| crystal | symmetry | functional | bulk elastic modulus [GPa] |
|---|---|---|---|
| NbGaHf7 | R-3m, #166 | ML-r2SCAN+rVV10 | 118 |
| Sc5Ti2Ta3Os10 | I4/mmm, #139 | ML-r2SCAN | 239 |
| ScSe | P-6m2 | ML-r2SCAN+rVV10 | 90 |
| YAl2TeS3 | P21/m | ML-r2SCAN+rVV10 | 34.9 |